Machine-learning estimates, not calculations

hafnia (P21/c, #14), interstitial vanadium diffusion, monoclinic, charge state +1 / ML-predicted DFT (r2SCAN) / migration barrier 2.71 eV
zinc oxide (P63mc, #186), diffusion of the Fe_Zn-Va_Zn complex, wurtzite, charge state -2 / ML-predicted DFT (r2SCAN) / migration barrier 1.01 eV
4H-silicon carbide, (Pd_C–C_Si) defect complex / surrogate hybrid DFT (HSE06) / pairing energy for C_Si^{0} + Pd_C^{+2} → (C_Si-Pd_C)^{+2} (energy cost of separating the pair) 2.41 eV
bixbyite indium(III) oxide (Ia-3, #206), (Zr_In–Ag_In) defect complex / ML-hybrid DFT (HSE06) (remark: shallow levels aren't counted) / acceptor level (−1/0) above Ev 1.09 eV
beta-gallium(III) oxide (C2/m, #12), (La_Ga–Cl_O) defect complex / estimated hybrid DFT (HSE06) / pairing energy for Cl_O^{+1} + La_Ga^{0} → (Cl_O-La_Ga)^{+1} (energy cost of separating the pair) 0 eV
zinc-blende cadmium telluride, (Co_i–Ti_Cd) defect complex / ML-predicted hybrid DFT (HSE06) (remark: shallow levels aren't counted) / triple donor level (+2/+3) above Ev 0.38 eV
zinc telluride (F-43m, #216), Co_i diffusion, zinc-blende, charge state +2 / surrogate DFT (r2SCAN) / migration barrier 0.45 eV
anatase TiO2 (I41/amd), S on O's site next to interstitial H / ML-predicted hybrid DFT (HSE06) (remark: shallow levels aren't counted) / transition level (+1/+3) below Ec 1.54 eV
2H-MoS2 (P63/mmc), Mn on Mo's site next to S on Mo's site / surrogate hybrid DFT (HSE06) / pairing energy for neutral defects (energy cost of separating the pair) 0.37 eV
sinoite (disilicon dinitride oxide), (Va_O–Va_N) defect complex / estimated hybrid DFT (HSE06) / pairing energy for Va_N^{-1} + Va_O^{-1} → (Va_N-Va_O)^{-2} (energy cost of separating the pair) 0.77 eV
c-silicon, (Pt_Si–O_Si) defect complex / ML-predicted hybrid DFT (HSE06) / pairing energy for neutral defects (energy cost of separating the pair) 1.95 eV
zircon (ZrSiO4), (Va_Zr–Be_Si) defect complex / ML-predicted hybrid DFT (HSE06) (remark: shallow levels aren't counted) / acceptor level (−1/0) above Ev 1.76 eV
cubic gallium arsenide, (In_Ga–As_Ga) defect complex / ML-hybrid DFT (HSE06) (remark: shallow levels aren't counted) / donor level (0/+1) above Ev 0.81 eV
germania (P42/mnm, #136), Se_i diffusion, rutile, charge state +4 / ML-DFT (r2SCAN) / migration barrier 2.19 eV
alpha-quartz silica, (F_i–Be_Si) defect complex / estimated hybrid DFT (HSE06) (remark: shallow levels aren't counted) / double acceptor level (−2/−1) above Ev 4.38 eV
zinc-blende ZnS (F-43m), Te on S's site next to interstitial H / ML-hybrid DFT (HSE06) / pairing energy for EF at the CBM (energy cost of separating the pair) 0.27 eV
magnesium oxide (Fm-3m, #225), Pt_i diffusion, rock-salt, charge state +2 / ML-predicted hybrid DFT (HSE06) / migration barrier 1.31 eV
alpha-aluminum oxide, (Ni_i–S_O) defect complex / estimated hybrid DFT (HSE06) / pairing energy for neutral defects (energy cost of separating the pair) 0.48 eV
diamond (carbon), complex of an interstitial vanadium atom and a N substitutional / surrogate hybrid DFT (HSE06) / pairing energy for N_C^{0} + vanadium_i^{+1} → (N_C-vanadium_i)^{+1} (energy cost of separating the pair) 3.05 eV
cubic cerium dioxide, (K_i–N_O) defect complex / ML-estimated hybrid DFT (HSE06) (remark: shallow levels aren't counted) / transition level (+3/+4) below Ec 2.08 eV
HZO (Pc, #7), (Co_i–Ca_Hf) defect complex, ordered alloy structure / surrogate hybrid DFT (HSE06) (remark: shallow levels aren't counted) / acceptor level (−1/0) above Ev 3.14 eV
rhombohedral perovskite LAO, (Cl_O–Br_O) defect complex / estimated hybrid DFT (HSE06) (remark: shallow levels aren't counted) / transition level (+2/+4) above Ev 0.27 eV
hafnon (hafnium silicate), (Nb_Hf–F_O) defect complex / ML-estimated hybrid DFT (HSE06) (remark: shallow levels aren't counted) / transition level (−4/−3) above Ev 7.22 eV
Sc2O3 (Ia-3), I migration by the interstitial mechanism, bixbyite, charge +3 / ML-DFT (r2SCAN) / migration barrier 1.99 eV
2H-aluminum nitride, (Va_N–Nb_Al) defect complex / surrogate hybrid DFT (HSE06) (remark: shallow levels aren't counted) / transition level (+3/+4) above Ev 0.16 eV
cubic Y2O3 (Ia-3), As on O's site next to interstitial Cu / ML-hybrid DFT (HSE06) / pairing energy for As_O^{+1} + Cu_i^{+2} → (As_O-Cu_i)^{+3} (energy cost of separating the pair) 0.24 eV
baddeleyite (zirconium dioxide), (N_i–C_O) defect complex / surrogate hybrid DFT (HSE06) / pairing energy for C_O^{+2} + N_i^{-1} → (C_O-N_i)^{+1} (energy cost of separating the pair) 3.46 eV
wurtzite gallium nitride, (Li_i–Nb_Ga) defect complex / ML-estimated hybrid DFT (HSE06) (remark: shallow levels aren't counted) / triple donor level (+2/+3) above Ev 1.61 eV
diamond-cubic germanium, (Li_i–As_Ge) defect complex / surrogate hybrid DFT (HSE06) / pairing energy for As_Ge^{+1} + Li_i^{+1} → (As_Ge-Li_i)^{+2} (energy cost of separating the pair) -0.33 eV
zinc-blende indium phosphide (F-43m, #216), (Ta_In–Ca_In) defect complex / ML-hybrid DFT (HSE06) / pairing energy for neutral defects (energy cost of separating the pair) 1.56 eV
hexagonal lanthana, (Va_La–Sc_La) defect complex / ML-estimated hybrid DFT (HSE06) / pairing energy for Sc_La^{0} + Va_La^{0} → (Sc_La-Va_La)^{0} (energy cost of separating the pair) 0.48 eV
IGZO (P2/m, #10), (Y_Ga–Ga_Zn) defect complex, ordered alloy structure / ML-estimated hybrid DFT (HSE06) / pairing energy for Ga_Zn^{+1} + Y_Ga^{0} → (Ga_Zn-Y_Ga)^{+1} (energy cost of separating the pair) 0.07 eV